Approximate values from a learned model for real and hypothetical materials (not first-principles results)

We ran ML-r2SCAN+U and HSE06 on CoF12Fr4Zn3 (P-1, #2) and found that its optical permittivity ε_opt is 2.49.
We ran ML-r2SCAN+rVV10 with HSE06 band edges on hexagonal tantalum diboride (0001) on top of tetragonal Sm2O2Te(101) (remark: this method failed a lab check; 4f levels left out) and found that its n-type SBH is 1.08 eV.
When the Mg2O7V2(1 1 2) surface (C2/c, #15) is calculated with ML-r²SCAN, the surface energy per unit area is 0.76 J/m².
We ran ML-r2SCAN+rVV10 with HSE06 band edges on the orthorhombic RuGa2(001)/orthorhombic barium metasilicate (001) heterojunction and found that its band offset VBM(RuGa2) − VBM(BaSiO3) is 4.42 eV.
We ran ML-r2SCAN+rVV10 with HSE06 band edges on P63/mmc Re(0001) on F-43m AlSb(110) (remark: this method failed a lab check) and found that its n-type SBH is 0.77 eV.
We ran ML-HSE06 on Tl3KRu2O8 (P-3m1) and found that its estimated E_gap is 2.03 eV.
We ran ML-r2SCAN+rVV10 with HSE06 band edges on single-layer tungsten disulfide on a copper(111) electrode (remark: this method failed a lab check) and found that its n-type SBH is 0.56 eV.
We ran ML-r²SCAN on amorphous Fe-B-W (31 at.% B and 10 at.% W, balance Fe) (remark: a learned potential made the glass; the modulus is about 15% above a fully relaxed glass's) and found that its E is 211 GPa.
When BiInO6Te (P-31c, #163) is calculated with ML-r²SCAN, the conduction-band effective mass is 0.48 m₀.
We ran ML-r²SCAN on Ag2RhY3 (P-3m1, #164) (remark: without LO-TO splitting) and found that its highest-frequency Γ mode without LO–TO splitting is 170 cm⁻¹.
When Fm-3m HoTe(100) on P42/mnm CrO2(100) is calculated with ML-r2SCAN+rVV10 (remark: this method failed a lab check), the work of separation W_sep is 3.65 J/m².
We ran ML-HSE06 on the N self-interstitial in Co3N4W (Pmn2_1, #31) (remark: further charges may be stable) and found that its (0/−1) defect level above the top of the valence band is 1.40 eV.